Surrogate-model predictions

With estimated r2SCAN+rVV10, we obtain for PtGe2(101) covered by YB12(111) a work of separation of 2.45 J/m2.